Estimates, from a fitted model

For each compound: ML-estimated static dielectric constant ε(0); ML-estimated enthalpy of formation [eV/atom]; ML-estimated average atomic volume [Å³ per atom]
NaInS0.7Se1.3 15.2 -1.0 23.1
Fe1 O6 Pr3 (space group No. 36) 18.2 -3.2 14.82
SrSn0.21Ti0.79O3 117 -3.3 12.08
Ni2B1.99Ga0.01O5 7.5 -2.0 8.85
Rb4LiCoHgAs3 12.1 -0.46 30.4
As2Ca2.55Sr0.45O8 11.7 -2.6 13.50
Bi4 Mo1 O21 Si6 12.8 -2.4 13.74
LaCsOTe 13.1 -2.4 31.9
Cs1 O10 P3 Zn2 6.4 -2.4 15.07
Eu1 I1 S1 9.8 -1.9 30.8
Cl1 Cr3 Mo2 O19 Sr8 10.4 -2.8 15.36
Ni2 O6 Sc1 Ta1 16.4 -2.6 10.65
Eu1 N6 O10 6.0 -0.66 13.89
Cu6 S13 Sr4 Yb2 14.3 -1.3 20.2
In1 O6 Ta1 Ti1 (space group No. 136) 38.7 -2.8 11.55
GeH4C4O6 4.56 -0.9 10.48